Output of a DFT surrogate for known or invented materials (not first-principles results).

1. amorphous tantalum niobium titanium lanthanum oxide (Nb/(Ta+Nb+Ti+La) = 0.17, Ti/(Ta+Nb+Ti+La) = 0.16, La/(Ta+Nb+Ti+La) = 0.08): ML-r²SCAN (remark: a learned potential made the glass) static dielectric constant 21.4
2. amorphous Zn0.73W0.24Si0.03O1.51: ML-r²SCAN (remark: a learned potential made the glass) static dielectric constant 12.8
3. amorphous silicon aluminum scandium oxynitride (Si0.54Al0.35Sc0.11O1.098N0.448): ML-r²SCAN (remark: a learned potential made the glass) static dielectric constant 8.1
4. amorphous aluminum hafnium silicon oxynitride (Al0.45Hf0.37Si0.18O0.71N0.71): ML-r²SCAN (remark: a learned potential made the glass) static dielectric constant 14.2
5. amorphous Y0.47Si0.4Al0.13O1.7: ML-r²SCAN (remark: a learned potential made the glass) static dielectric constant 11.0
6. amorphous Sn0.45Ge0.28Ta0.22In0.05O2.08: ML-r²SCAN (remark: a learned potential made the glass) static dielectric constant 13.2
7. amorphous Se0.45Ge0.37Sb0.18: ML-r²SCAN (remark: a learned potential made the glass) static dielectric constant 23.0
8. amorphous Al0.41Ga0.21Sn0.2In0.18O1.6: ML-r²SCAN (remark: a learned potential made the glass) static dielectric constant 11.8
9. amorphous Si0.59B0.18Ge0.18Ta0.05O1.94: ML-r²SCAN (remark: a learned potential made the glass) static dielectric constant 4.37
10. amorphous Te0.59Se0.22Nb0.19: ML-r²SCAN (remark: a learned potential made the glass) static dielectric constant 24.9
11. amorphous Ge47La33Sc20 oxynitride with 21% N: ML-r²SCAN (remark: a learned potential made the glass) static dielectric constant 17.4
12. amorphous La71Mg24Hf5 oxide: ML-r²SCAN (remark: a learned potential made the glass) static dielectric constant 24.1
13. amorphous Te0.37Zr0.3Bi0.28Hf0.05O1.86: ML-r²SCAN (remark: a learned potential made the glass) static dielectric constant 20.5
14. amorphous Ge48In9Se26Te17: ML-r²SCAN (remark: a learned potential made the glass) static dielectric constant 27.1
15. amorphous Sn0.59In0.36Si0.05O1.82: ML-r²SCAN (remark: a learned potential made the glass) static dielectric constant 14.7
16. amorphous Ti0.48Zr0.38Si0.14Ox: ML-r²SCAN (remark: a learned potential made the glass) static dielectric constant 21.3
17. amorphous lanthanum hafnium oxynitride (La0.67Hf0.33O0.885N0.52): ML-r²SCAN (remark: a learned potential made the glass) static dielectric constant 25.8
18. amorphous Ge0.4Se0.3Te0.19Sb0.11: ML-r²SCAN (remark: a learned potential made the glass) static dielectric constant 27.0
19. amorphous Ti75Nb23Pb2 oxide: ML-r²SCAN (remark: a learned potential made the glass) static dielectric constant 30.8
20. amorphous Zr0.38Ta0.3La0.16Bi0.16O1.99: ML-r²SCAN (remark: a learned potential made the glass) static dielectric constant 23.3
21. amorphous silicon lanthanum boron oxynitride (Si0.77La0.14B0.09O0.665N0.813): ML-r²SCAN (remark: a learned potential made the glass) static dielectric constant 9.3
22. amorphous Zr0.77La0.19Ta0.04O1.93: ML-r²SCAN (remark: a learned potential made the glass) static dielectric constant 24.2
23. amorphous As21Te79: ML-r²SCAN (remark: a learned potential made the glass) static dielectric constant 32.7
24. amorphous Sb81Al19 oxide: ML-r²SCAN (remark: a learned potential made the glass) static dielectric constant 13.4
25. amorphous Ge33La32Se35: ML-r²SCAN (remark: a learned potential made the glass) static dielectric constant 24.2
26. amorphous indium tin zinc oxide (Sn/(In+Sn+Zn) = 0.17, Zn/(In+Sn+Zn) = 0.05): ML-r²SCAN (remark: a learned potential made the glass) static dielectric constant 15.9
27. amorphous Ta95Si5 oxynitride with 34% N: ML-r²SCAN (remark: a learned potential made the glass) static dielectric constant 22.7
28. amorphous SiAlMgLiON (29.8 at.% Si, 6.3 at.% Al, 5 at.% Mg, 4.1 at.% Li, 12.6 at.% O and 42.3 at.% N): ML-r²SCAN (remark: a learned potential made the glass) static dielectric constant 8.8
29. amorphous hafnium strontium oxynitride (Hf0.9Sr0.1O1.114N0.524): ML-r²SCAN (remark: a learned potential made the glass) static dielectric constant 21.4
30. amorphous Te0.5Si0.37S0.13: ML-r²SCAN (remark: a learned potential made the glass) static dielectric constant 9.1
31. amorphous GaSnInOx (Ga:Sn:In = 38:37:25): ML-r²SCAN (remark: a learned potential made the glass) static dielectric constant 14.1
32. amorphous Ge0.63S0.22Te0.15: ML-r²SCAN (remark: a learned potential made the glass) static dielectric constant 24.1